Estimates only: a machine-learned model predicted what each named method would give, and no value below is a calculation or measurement. Some random noise has been added.

The surrogate r2SCAN functional places the interfacial segregation energy (energy at the preferred interface site, taking the semiconductor interior as zero) for substitutional N at the interface that SiGe(110) forms with HfSi (FeB type) (remark: an idealized interface) at about -3.24 eV.
According to surrogate r2SCAN, the interfacial dopant segregation energy for interstitial Cu sitting between the amorphous Al0.9Mg0.1O1.45 film and the SiGe(001) surface (remark: an idealized interface; a learned potential made the glass) equals -1.1 eV.
The defect-pair binding energy for one Si atom in place of a host Be atom and the O monovacancy in adjacent positions in the BeO lattice (remark: all defects neutral), according to surrogate HSE06, is about 0.34 eV.
The interfacial segregation energy (energy at the preferred interface site, taking the semiconductor interior as zero) obtained with surrogate r2SCAN for Sb on a host lattice site sitting between the Ti2Ga3 (relaxed from COD 1522704) film and the Si(001) surface (remark: an idealized interface) is -0.8 eV.
The short answer is that the surrogate HSE06 complex binding energy (sum of the two neutral formation energies minus that of the neutral pair) for the Zn_i defect adjacent to interstitial Cu in zinc-blende GaSb is 0.56 eV.
With the surrogate r2SCAN functional, the relaxed film-substrate work of separation for Au(111) deposited over an amount of O equivalent to 0.58 ML on VC(001) (rock salt structure) (remark: not checked against measurements) works out to 0.1 J/m².
Turning to a vacancy with one As and one B on neighbouring lattice sites in silicon, the surrogate HSE06 total association energy (energy released when the vacancy and all dopants come together, all species neutral) amounts to 2.7 eV.
Going by surrogate HSE06, the pair binding energy for the nearest-neighbour pair of the As-on-Ge substitution and substitutional Be on the Ge site in rutile GeO2 (remark: all defects neutral) should be 3.6 eV.
[surrogate HSE06] The defect-pair binding energy for the Ti-on-Ga substitution directly beside Mo at a site normally held by Ga in Ga2O3 (remark: all defects neutral) is about -0.4 eV.
For Na at an interstitial site and substitutional Nb on the Si site on neighbouring sites in SiGe, ordered as zinc blende (the real alloy is random), we find the surrogate HSE06 pairing energy (isolated neutral defects minus neutral pair, positive if bound) to be 1.1 eV.
As for LaScO3(100) (orthorhombic perovskite structure) covered first with 7.7 Cl atoms per square nanometre and then with Al(001) (remark: this method failed a lab check: a work of adhesion's change between two substrates), the interfacial work of separation with surrogate r2SCAN+rVV10 comes out at 1.36 J/m².
Based on surrogate r2SCAN, the dopant segregation energy (best interface site relative to the semiconductor interior, negative if the interface is preferred) for Zn at a site normally held by Si at an interface site in the Ta5Si3/SiGe(001) stack (remark: an idealized interface) is estimated at -0.9 eV.
Surrogate r2SCAN puts the interface segregation energy (referenced to the dopant inside the semiconductor, negative if the best interface site attracts it) for As on the Si sublattice at the boundary between Si(111) and a film of Pt (remark: an idealized interface) at -0.82 eV.
Note that the surrogate r2SCAN+rVV10 interfacial work of separation for the In(101)/Mo-ended CuAl2-type Mo2B(001) junction incorporating N impurities at 1.4e15 cm⁻² (remark: this method has passed no lab check, and failed one on pairs that react) is about 1.4 J/m2.
In the surrogate r2SCAN description of H at an interstitial site at the interface between amorphous Ta0.6Si0.4O2.3 and Si(001) (remark: an idealized interface; a learned potential made the glass), the interfacial dopant segregation energy is 0.0 eV.
At the surrogate r2SCAN+rVV10 level, the work of separation for the Au(001)/TaN-ended ε-Fe2N-type Ta2N(10-11) stack with Mg at 4.9 atoms per nm² between the layers (remark: this method has passed no lab check, and failed one on pairs that react) is 2.6 J/m2.
The surrogate HSE06 value of the neutral-pair binding energy for a pair of adjacent defects in SnO2 (P42/mnm) comprising a single Cl interstitial and an extra O atom between lattice sites is 1.0 eV.
